Vanadium at the zirconium position in zircon (ZrSiO₄) was studied in ML-HSE06 (remark: further charges may be stable), where its transition level above valence band (+1/0) equals 1.23 eV.